Estimates for ideal, clean interfaces

Q: What does ML-estimated r2SCAN+rVV10 give for the indium antimonide (110)/phosphorus (010) interface?
A: The interface separation energy is 0.25 J/m².

Q: What does ML-estimated r2SCAN+rVV10 give for the niobium carbide (100)/PdHg (110) interface?
A: The interface separation energy is 1.55 J/m².